Estimated by a model fitted to DFT

rhombohedral InSe(0001) with a body-centered tetragonal In(101) overlayer
functional: ML-estimated r2SCAN+rVV10
remark: this method failed a lab check: work of separation
work of separation W_sep: 0.31 J/m^2

Fddd TiSi2(010) on R-3 ZnGeO3(0001)
functional: ML-estimated r2SCAN+rVV10
remark: this method failed a lab check: work of separation
work of separation W_sep: 1.34 J/m^2

tetragonal WSi2(110) with a tetragonal Ti4O5(101) overlayer
functional: ML-estimated r2SCAN+rVV10
work of separation W_sep: 3.46 J/m^2

TaN(10-10) [P-6m2] with a cubic CoSi2(110) overlayer
functional: ML-estimated r2SCAN+rVV10
work of separation W_sep: 2.27 J/m^2